Machine-learning estimates (not first-principles results).

crystal  symmetry  case  theory  remark  result
Ti (titanium)  No. 194  isolated Mn impurity  ML-DFT-r2SCAN  -  solution energy E_sol (elemental solute reference) 0.12 eV
BiLi3Sc2Se6  No. 12  -  ML-DFT-HSE06  -  predicted energy gap 2.44 eV
CoMo2P4Ti  No. 164  -  ML-DFT-r2SCAN  -  modulus of rigidity 124 GPa
C12Ga6In3K23N32  No. 49  -  ML-DFT-r2SCAN  -  effective mass of a hole (m*h) 4.6 m_e
SrLu2S4  Pnma  -  ML-DFT-r2SCAN  without LO-TO splitting  highest Γ-point phonon frequency 343 cm⁻¹
Ba16O37Re6  No. 12  (111) facet  ML-DFT-r2SCAN  -  specific surface energy 0.58 J/m^2
CaI2(0001) grown on BiAlO3(11-20)  -  -  ML-r2SCAN+rVV10 with HSE06 band edges  -  valence band offset ΔEv (positive if lower in BiAlO3) 0.47 eV
AuCd8Mn3Tm5  No. 36  -  ML-DFT-r2SCAN  -  bulk modulus 70 GPa